Task: estimate the ML-r2SCAN result for rhombohedral LaMg3P3(21-31) surface (#148).
Answer: surface formation energy 0.70 J/m2

Q: What does ML-r2SCAN give for the (001) surface of ThMg (P4/nmm)?
A: The surface formation energy is 0.81 J/m2.

Task: estimate the ML-r2SCAN result for cubic La2ReH6(331) surface (#225).
Answer: work function 2.34 eV

Q: What does ML-r2SCAN+rVV10 give for amorphous Te70Mo16Nb11Ba3 oxide (remark: a learned potential made the glass)?
A: The mass density ρ_m is 5.45 g/cm3.

Q: What does ML-HSE06 give for orthorhombic ZnBeS2(010) surface (#33) (from the bulk band edges)?
A: The E_vac − E_VBM is 6.91 eV.

Task: estimate the ML model of the study of adsorption in HSE06 (starting from r2SCAN's structures) result for the (115) surface of NbCo15Cu4 (P4/mmm).
Answer: H adsorption energy (HSE06) -0.81 eV

Q: What does ML-r2SCAN give for a neutral O vacancy in LiMg(HfO3)(OH) (Pmn21) (O-rich)?
A: The ΔE_f is 4.98 eV.

Task: estimate the ML-r2SCAN result for cubic YCu3O4 (#223) (remark: without LO-TO splitting).
Answer: top zone-centre optical mode 563 cm-1